# Neural-network predictions for possibly hypothetical materials

* GeSn (Sn content 12.5%)–SiGe (Ge content 25%) heterointerface grown on Si0.75Ge0.25(001): ML-HSE06 + spin-orbit coupling (remark: this method failed a lab check) conduction band offset ΔEc (positive if lower in Ge0.875Sn0.125) -0.22 eV
* Zn0.625Mg0.375S0.5625Se0.4375–AlP heterointerface grown on GaAs(001): ML-HSE06 + spin-orbit coupling (remark: this method failed a lab check) conduction band offset ΔEc (positive if lower in Zn0.625Mg0.375S0.5625Se0.4375) -0.42 eV